Estimates, from a fitted model

Columns: ML-estimated band gap E_g [electronvolts]; ML-estimated formation energy [eV/atom]
AgSb(PS3)2: 1.99, -0.29
tetragonal indium scandium cadmium sulfide (In1.24Sc0.76CdS4) (No. 82): 2.35, -1.13
cubic Al0.41In0.59As0.75Sb0.25 (No. 216): 1.01, -0.35
thallium silver zirconium selenide (TlAgZrSe3): 0.90, -0.90
Tl2In2Se0.6Te0.4S3: 2.05, -0.59
Rb4GeS4: 3.17, -1.27
CuGaS0.24Se1.76: 1.72, -0.59
Cs2Pd(ClO3)6: 2.90, -0.42
orthorhombic strontium barium gallium selenide (Sr0.08Ba1.92Ga2Se5) (No. 61): 2.46, -1.50
calcium niobium iron oxide (Ca2NbFeO6): 2.05, -2.90
As2BiO7Tl2: 2.99, -1.30
NbPPtO7: 2.43, -2.03
orthorhombic Cd3Y2(AsS4)4 (No. 60): 2.27, -0.68
KSr0.98Ba0.02CO3F: 6.39, -2.64
Sc0.3Ga3.7SiO8: 5.67, -2.56
Na4Mg0.75Zn0.25Si2Se6: 2.85, -1.10